The ML-estimated Debye temperature shown by cubic Au0.81Co0.19 (Fm-3m) is 200 K. The ML-estimated elastic stiffness c_44 shown by Ni1.8Mg0.2GeO4 is 78 GPa. The ML-estimated dielectric constant shown by BaICl5 is 5.9. The ML-estimated enthalpy of formation ΔH_f shown by Ca4I6O is -2.1 eV/atom.